Estimated by a model fitted to DFT

formula	theory	remark	ideal work of separation [J/m²]
L21 Co2FeSi(100) on top of orthorhombic PdF4(100)	surrogate r²SCAN+rVV10	this method failed a lab check: work of separation	4.62
cubic Cu3NbS4(100) on top of tetragonal LiOH(001)	surrogate r²SCAN+rVV10	-	0.53